Surrogate-model predictions (not simulated directly):

| compound | space group | functional | estimated band gap [eV] |
|---|---|---|---|
| RbHfGe3 | P63/mmc, #194 | ML-r²SCAN | 0.0 |
| La6Al3Ag10IrPb2 | P31m, #157 | ML-r²SCAN | 0.0 |